Surrogate-model predictions

[surrogate r2SCAN+rVV10] film of monoclinic Ti₈Se₃(20-1) on cubic NiAl(110): separation work = 3.4 J m⁻²
[surrogate r2SCAN+rVV10] Os(0001) on NbSi2(11−21) (C40 structure) (remark: this method has passed no lab check, and failed one on pairs that react): ideal work of separation (W_sep) = 5 J m⁻²
[surrogate r2SCAN+rVV10] film of cubic ScAl₃(111) on orthorhombic Ca₃VN₃(010) (remark: this method failed a lab check: work of separation): separation work = 1.3 J m⁻²
[surrogate r2SCAN+rVV10] film of hexagonal Ti₂GaC(0001) on cubic HgF₂(110) (remark: this method failed a lab check: work of separation): separation work = 6.4 J m⁻²
[surrogate r2SCAN+rVV10] film of hexagonal Hf₅Si₃(10-10) on α-Ta(110): separation work = 4.4 J m⁻²
[surrogate r2SCAN+rVV10] Cmcm NiB(010) on P63/mmc Ti(10-10): separation work = 4.2 J m⁻²
[surrogate r2SCAN+rVV10] film of cubic Li₂S(111) on tetragonal LuPO₄(100): separation work = 0.5 J m⁻²
[surrogate r2SCAN+rVV10] film of oP₁₀-CrB₄(100) on palmierite-type Ba₃P₂O₈(01-15) (remark: this method failed a lab check: work of separation): separation work = 1.9 J m⁻²
[surrogate r2SCAN+rVV10] P4/mmm CuAu(001) on P6422 TaSi2(0001): separation work = 3.8 J m⁻²
[surrogate r2SCAN+rVV10] Ce(001) on top of polar orthorhombic hafnia-structured HfO₂(210) (remark: this method failed a lab check: a work of adhesion's change between two substrates): ideal work of separation (W_sep) = 1.8 J m⁻²
[surrogate r2SCAN+rVV10] film of β-ThCl₄(101) on zircon-type TaBO₄(110): separation work = 0.4 J m⁻²
[surrogate r2SCAN+rVV10] film of cubic Ir(100) on tetragonal Ba₂SnO₄(001) (remark: this method failed a lab check: work of separation): separation work = 1 J m⁻²
[surrogate r2SCAN+rVV10] film of hexagonal MoP(10-10) on hexagonal WN(10-10): separation work = 1 J m⁻²
[surrogate r2SCAN+rVV10] Re(0001) on top of WSi₂(001) (remark: this method has passed no lab check, and failed one on pairs that react): ideal work of separation (W_sep) = 4.7 J m⁻²
[surrogate r2SCAN+rVV10] Fm-3m Pt(111) on P63/mmc Re(10-10): separation work = 5.5 J m⁻²
[surrogate r2SCAN+rVV10] Mg(0001) on top of brookite-structured TiO₂(001) (remark: this method failed a lab check: a work of adhesion's change between two substrates): ideal work of separation (W_sep) = 1.4 J m⁻²
[surrogate r2SCAN+rVV10] Pm-3m HoMg(100) on F-43m InAs(100) (remark: this method failed a lab check: work of separation): separation work = 2.8 J m⁻²
[surrogate r2SCAN+rVV10] film of orthorhombic Pd₇Se₄(110) on cubic Co₂MnSi(111): separation work = 3.3 J m⁻²
[surrogate r2SCAN+rVV10] Pm-3n Nb3Pt(111) on R-3m MoB2(01-12): separation work = 4.6 J m⁻²
[surrogate r2SCAN+rVV10] film of tetragonal AlGaAs₂(001) [zincblende (100)] on tetragonal AgAuF₄(100): separation work = 1.2 J m⁻²
[surrogate r2SCAN+rVV10] film of hexagonal MoP(10-11) on orthorhombic Cu₃Sn(021): separation work = 2.9 J m⁻²
[surrogate r2SCAN+rVV10] Ti(0001) on top of B-terminated ReB₂(0001) (remark: this method has passed no lab check, and failed one on pairs that react): ideal work of separation (W_sep) = 7.3 J m⁻²
[surrogate r2SCAN+rVV10] film of CdI2-type PdTe₂(0001) on hexagonal MnTe(0001) (remark: this method failed a lab check: work of separation): separation work = 0.5 J m⁻²
[surrogate r2SCAN+rVV10] film of CsCl-type HoRh(110) on rhombohedral MgCN₂(01-12) (remark: this method failed a lab check: work of separation): separation work = 0.9 J m⁻²
[surrogate r2SCAN+rVV10] film of rhombohedral Bi(01-12) on hexagonal MgTe(10-10) (remark: this method failed a lab check: work of separation): separation work = 0.4 J m⁻²
[surrogate r2SCAN+rVV10] film of hexagonal BaAg₅(0001) on rhombohedral Bi(0001): separation work = 0.9 J m⁻²
[surrogate r2SCAN+rVV10] film of face-centered cubic Pt(111) on oP₁₀-CrB₄(100): separation work = 4.6 J m⁻²
[surrogate r2SCAN+rVV10] film of D019 Ti₃Al(0001) on cubic Sr₃SnO(110): separation work = 1.3 J m⁻²
[surrogate r2SCAN+rVV10] I41/amd ZrSiO4(110) on R3c LiNbO3(11-20): separation work = 1.5 J m⁻²
[surrogate r2SCAN+rVV10] film of α-Al(111) on cubic LaRh₂(110): separation work = 3.5 J m⁻²
[surrogate r2SCAN+rVV10] film of fluorite-type DyH₂(110) on cubic SrF₂(111) (remark: this method failed a lab check: work of separation): separation work = 0.5 J m⁻²
[surrogate r2SCAN+rVV10] Cmc21 Si2N2O(110) on Fm-3m BaTe(100): separation work = 1.7 J m⁻²